C9H15BrO8 [No. 75] was studied in ML-r2SCAN+rVV10, where its CBM effective mass equals 8.1 m₀.
amorphous Fe71B25Zr4 was studied in ML-DFT-r2SCAN (remark: a learned potential made the glass), where its mass per unit volume equals 7.22 g/cc.
TaNb2Cr3Se6S4 [No. 2] was studied in ML-DFT-r2SCAN, where its G equals 30.7 GPa.
Zr2Se5 [No. 11] was studied in ML-r2SCAN+rVV10, where its E_form equals -1.36 eV atom⁻¹.
Bi3AlO6 [No. 4] was studied in ML-DFT-HSE06, where its estimated band gap equals 3.72 eV.
Within ML-r2SCAN with HSE06 band edges, H at an interstitial site (H_{i}) in CuInO2 [No. 166] (under the most favorable growth conditions for the defect) (remark: further charges may be stable) is found to have a formation energy for EF in the middle of the band gap of 1.46 eV.
amorphous As14Se53S33 was studied in ML-r2SCAN+rVV10 (remark: a learned potential made the glass), where its mass per unit volume equals 3.56 g/cc.
Within ML-DFT-r2SCAN, CrVO2(OH)2 [No. 6] (300 K) is found to have a κ_lat without phonon-isotope scattering of 30.8 W/m-K.
Within ML-r2SCAN+rVV10, a dilute Al impurity in Sb [No. 166] is found to have an enthalpy of solution from the pure element of 0.34 eV.
Within ML-DFT-r2SCAN, the (001) surface of Tl2Cr2US6 [C2/m] is found to have an ionization potential of 3.46 eV.
Within ML-r2SCAN with HSE06 band edges, Bi on Te's site in Rb2Mg2Te3 [C2/c] (remark: further charges may be stable) is found to have a trap level Et − Ev (0/-) of 1.34 eV.
A Cs vacancy (V_{Cs}) in Cs9Sr2B7Se21S3 [No. 14] was studied in ML-r2SCAN with HSE06 band edges (remark: further charges may be stable), where its trap level Et − Ev (0/-) equals 0.67 eV.
Within ML-HSE06 on a learned potential's paths, Mn migration by the interstitial mechanism in Mn3BiN [Pm-3m] (charge: 2, path: the easiest) is found to have a barrier height for migration of 0.71 eV.
Within ML-HSE06 + spin-orbit coupling, AlGaN (Al fraction 0.5)/In0.1875Al0.75Ga0.0625N, coherently strained to (0001)-oriented GaN (remark: this method failed a lab check) is found to have a CBM of In0.1875Al0.75Ga0.0625N relative to Al0.5Ga0.5N of -0.31 eV.
The (102) surface of Ag2In2TiTe4 [P42/mcm] was studied in ML-r2SCAN+rVV10, where its surface formation energy equals 0.33 J m-2.
Within ML-DFT-r2SCAN, amorphous SiO2/HfO2 with a mixed-oxide dipole layer (50% Sr, 50% U) (remark: a learned potential made the glass; this method failed a lab check; the HfO2 is largely crystalline) is found to have a ΔVt of -0.481 V.
A substitutional F impurity at the O site (F_{O}) in SiO2 [No. 122] was studied in ML-r2SCAN with HSE06 band edges (remark: further charges may be stable), where its trap level Et − Ev (+/0) equals 5.03 eV.
Within ML-r2SCAN with HSE06 band edges, the TaPt2–Ga2AsSb(110) interface (remark: this method failed a lab check) is found to have an n-type Schottky barrier of 0.12 eV.
Within ML-r2SCAN+rVV10, Ba2GaBi3 [No. 25] is found to have an E_form of -0.71 eV atom⁻¹.
Ca4YAl3Se8 [No. 166] was studied in ML-DFT-r2SCAN, where its intraband plasma frequency equals 2.37 eV.
Cr3FeP4 [No. 227] was studied in ML-DFT-r2SCAN, where its electrical resistivity at 300 K equals 57 μΩ-cm.
The (11-3) surface of C10H8N14Zn [P-1] was studied in ML-DFT-r2SCAN, where its ionization potential equals 6.50 eV.
Zn9Ga3AgPt11 [No. 22] was studied in ML-DFT-r2SCAN, where its intraband plasma frequency equals 5.49 eV.
AsSb3Te6 [No. 8] (300 K) was studied in ML-r2SCAN+rVV10, where its κ_lat without phonon-isotope scattering equals 1.09 W/m-K.